Values estimated by a neural network for known or invented materials

Compound; Space group; System; Theory; Remark; Formation energy at the VBM for charge state +1 [eV]
Zn3BeO4; Pmn21; Al on Zn's site, in the growth that favours it most; ML-r2SCAN with HSE06 band edges; further charges may be stable; -2.64
BaP10; Cmc21; Sb on P's site, in the growth that favours it most; ML-r2SCAN with HSE06 band edges; further charges may be stable; 0.16